According to ML-DFT (r2SCAN), a dilute Zn solute in Ta (Im-3m) has an enthalpy of dissolution of the solute from its elemental form of 0.28 eV.
According to ML-DFT (r2SCAN), Mg₂Sc₈SnGeC₄ (P6̄m2, no. 187) (remark: without LO-TO splitting) has an ω_max(Γ) of 544 1/cm.